Estimates for ideal, clean interfaces

Within ML-r2SCAN+rVV10, I4/mcm CuAl2(110) on R-3m RbHoSe2(0001) (remark: this method failed a lab check: work of separation) is found to have an ideal work of separation of 0.28 J m⁻².
Within ML-r2SCAN+rVV10, a TiB<sub>2</sub>(0001)/Ti<sub>8</sub>C<sub>5</sub>(01-15) junction is found to have an ideal work of separation of 4.51 J m⁻².